Machine-learning estimates, not calculations

ML-r2SCAN+rVV10 run on SrNbO3(101) on Zr5Si3(10-10) finished: work of separation = 3.03 J/m²
ML-r2SCAN+rVV10 run on PtCoO2(0001) on CdCl2(0001) (remark: this method failed a lab check: work of separation) finished: work of separation = 1.38 J/m²
ML-r2SCAN+rVV10 run on CuGaSe2(110) on ZnGeAs2(110) finished: work of separation = 1.36 J/m²
ML-r2SCAN+rVV10 run on Ca(111)/baddeleyite-type HfO2(−111) interface (remark: this method failed a lab check: a work of adhesion's change between two substrates) finished: work of separation = 1.31 J/m²
ML-r2SCAN+rVV10 run on La(111) on KBr(001) (rock salt structure) (remark: this method failed a lab check: a work of adhesion's change between two substrates) finished: work of separation = 0.44 J/m²
ML-r2SCAN+rVV10 run on FeCo(110) on ferroelectric orthorhombic HfO2(100) (remark: this method failed a lab check: work of separation) finished: work of separation = 1.65 J/m²
ML-r2SCAN+rVV10 run on Ca4Al6O13(100) on BaS(100) finished: work of separation = 0.89 J/m²
ML-r2SCAN+rVV10 run on LaGa2(0001) on Th2N2Te(102) (remark: this method failed a lab check: work of separation) finished: work of separation = 1.29 J/m²
ML-r2SCAN+rVV10 run on Fe3C(110) on YCu5(11-21) finished: work of separation = 3.24 J/m²
ML-r2SCAN+rVV10 run on WN(0001) on TcP3(100) (remark: this method failed a lab check: work of separation) finished: work of separation = 4.22 J/m²
ML-r2SCAN+rVV10 run on Ta(100) on Rb2HgO2(101) (remark: this method failed a lab check: work of separation) finished: work of separation = 2.14 J/m²
ML-r2SCAN+rVV10 run on ZrIr3(111) on ZrW2(111) finished: work of separation = 5.83 J/m²
ML-r2SCAN+rVV10 run on Pmc21 ScAlN2(010) [wurtzite (10-10)] on R-3m RbSmSe2(10-11) finished: work of separation = 0.93 J/m²
ML-r2SCAN+rVV10 run on SnTe(100) on B4C(010) finished: work of separation = 2.82 J/m²
ML-r2SCAN+rVV10 run on ThP(100) on Sc2Si2O7(010) (remark: this method failed a lab check: work of separation) finished: work of separation = 1.61 J/m²
ML-r2SCAN+rVV10 run on ScAuSn(110) on TbVO4(100) finished: work of separation = 1.56 J/m²
ML-r2SCAN+rVV10 run on Ca(111)/BaSO4(100) interface (remark: this method failed a lab check: a work of adhesion's change between two substrates) finished: work of separation = 1.03 J/m²
ML-r2SCAN+rVV10 run on TaP(103) on Ti(0001) finished: work of separation = 4.3 J/m²
ML-r2SCAN+rVV10 run on AgMg(110)/Bi2O3(010) interface (remark: this method failed a lab check: a work of adhesion's change between two substrates) finished: work of separation = 0.75 J/m²
ML-r2SCAN+rVV10 run on TiAl(101)/TiSi(210) interface (remark: this method has passed no lab check, and failed one on pairs that react) finished: work of separation = 3.04 J/m²
ML-r2SCAN+rVV10 run on CoSn(10-10) on Ge2ON2(110) (remark: this method failed a lab check: work of separation) finished: work of separation = 1.95 J/m²
ML-r2SCAN+rVV10 run on TmMg(100) on RuAl(100) finished: work of separation = 4.51 J/m²
ML-r2SCAN+rVV10 run on Fe(110)/VSi-terminated V3Si(001) interface (remark: this method has passed no lab check, and failed one on pairs that react) finished: work of separation = 4.7 J/m²
ML-r2SCAN+rVV10 run on Fm-3m Rh(111) on Pm-3m ScAl3(110) finished: work of separation = 4.3 J/m²
ML-r2SCAN+rVV10 run on Co2MnGa(100) on SnF3(100) (remark: this method failed a lab check: work of separation) finished: work of separation = 1.3 J/m²
ML-r2SCAN+rVV10 run on BAsO4(100) on SrSe(100) finished: work of separation = 0.45 J/m²
ML-r2SCAN+rVV10 run on Ca2Ge(100) on WSe2(0001) finished: work of separation = 0.65 J/m²
ML-r2SCAN+rVV10 run on Mo5Si3(101) on rhombohedral LaAlO3(0001) (remark: this method failed a lab check: work of separation) finished: work of separation = 1.67 J/m²
ML-r2SCAN+rVV10 run on Pbcn V2C(110) on Fm-3m Cs2TeCl6(110) (remark: this method failed a lab check: work of separation) finished: work of separation = 1.86 J/m²
ML-r2SCAN+rVV10 run on P-3m1 Sb2Te(0001) on Fm-3m PbSe(111) (remark: this method failed a lab check: work of separation) finished: work of separation = 0.38 J/m²
ML-r2SCAN+rVV10 run on NdGa2(0001) on MoSi2(101) finished: work of separation = 3.04 J/m²
ML-r2SCAN+rVV10 run on Hf3Ge2(100) on OsAl2(001) (remark: this method failed a lab check: work of separation) finished: work of separation = 3.15 J/m²